# Output of a DFT surrogate for real and hypothetical materials (not calculations)

Task: estimate the ML-DFT-r2SCAN result for Ti2PdPt2 in P4/mbm.
Answer: unscreened plasma frequency 3.6 eV

Task: estimate the ML-r2SCAN with hybrid band edges result for amorphous Zr0.9Pr0.1O1.95 on InAs (remark: a learned potential made the glass; this method failed a lab check; 4f levels left out).
Answer: conduction band step from the semiconductor to the insulator 2.9 eV

Q: What does ML-HSE06+SOC give for the junction between In₀.₁₂₅Al₀.₃₇₅Ga₀.₅As₀.₁₂₅P₀.₈₇₅ and GaP, coherently strained to (001)-oriented AlAs₀.₁₈₇₅P₀.₈₁₂₅ (remark: this method failed a lab check)?
A: The conduction band step from the first layer to the second layer is 0.1 eV.

Q: What does ML-DFT-r2SCAN give for Ag₅Au₂Te₄ in C2/m?
A: The plasma energy ħω_p (r2SCAN) is 2.5 eV.

Q: What does ML-DFT-HSE06 give for InGa2Se4 in Imm2?
A: The estimated energy gap is 2.2 eV.

Q: What does ML-r2SCAN+rVV10 give for Fe(110) bonded to LaAlO₃(10−14) (remark: this method failed a lab check)?
A: The ideal work of separation is 1.7 J m-2.

Q: What does ML-r2SCAN on a learned potential's paths give for O migration by the vacancy mechanism in PbMoO3 in Pnma (charge: -2, path: the easiest)?
A: The Em is 0.7 eV.

Q: What does ML-r2SCANh give for K₄Li₂O₁₇TeW₄ in P2₁/c (remark: without LO-TO splitting)?
A: The top zone-centre optical mode is 979 cm^-1.